Surrogate-model predictions

ML-predicted r²SCAN+rVV10 gives I4/mcm Hf2Si(211) on P21/m MoTe2(001) a work of separation of 1.28 J/m².
ML-predicted r²SCAN+rVV10 gives P42/mnm Ti2N(210) on Fm-3m TiC(100) a work of separation of 3.52 J/m².
ML-predicted r²SCAN+rVV10 gives B1 lithium hydride (100) on cubic germanium (110) a work of separation of 0.46 J/m².
ML-predicted r²SCAN+rVV10 gives the corundum-structured alumina (11$\bar{2}$0)–Al$_3$Sc (111) interface (remark: this method failed a lab check: a work of adhesion's change between two substrates) a work of separation of 1.26 J/m².
ML-predicted r²SCAN+rVV10 predicts that monoclinic Ni$_3$Sn$_4$ (001) on 3C-Ag (111) has a work of separation of 1.82 J/m².
ML-predicted r²SCAN+rVV10 predicts that hexagonal NbAu$_2$ (10$\bar{1}$0) on B2 TbZn (100) has a work of separation of 3.68 J/m².
ML-predicted r²SCAN+rVV10 predicts that tetragonal Mo$_5$Ge$_3$ (100) on cubic rubidium oxide (100) (remark: this method failed a lab check: work of separation) has a work of separation of 1.54 J/m².
ML-predicted r²SCAN+rVV10 predicts that tetragonal CdZnTe$_2$ (100) [zincblende (110)] on cubic copper tantalum sulfide (110) has a work of separation of 0.58 J/m².
ML-predicted r²SCAN+rVV10 gives rhombohedral strontium nitride bromide (0001) on cubic gallium phosphide (111)B a work of separation of 0.28 J/m².
ML-predicted r²SCAN+rVV10 gives NaCl-type mercury polonide (100) on t-ZrO$_2$ (100) (remark: this method failed a lab check: work of separation) a work of separation of 0.54 J/m².
ML-predicted r²SCAN+rVV10 gives tetragonal tin (101) on cubic TiRu (111) a work of separation of 3.61 J/m².
ML-predicted r²SCAN+rVV10 predicts that hexagonal titanium diboride (0001) on cubic Laves phase PrMg$_2$ (111) has a work of separation of 4.07 J/m².